Machine-learning estimates for possibly hypothetical materials (not calculations)

With ML-hybrid DFT (HSE06), we obtain for non-crystalline Si23.9Y11.3O64.8 (remark: a learned potential made the glass) a predicted Eg (with band tails) of 5.83 eV.
Calculations on amorphous Ge32Sb11S57 with ML-hybrid DFT (HSE06) (remark: a learned potential made the glass) yield a predicted electronic gap not counting tail states of 2.39 eV.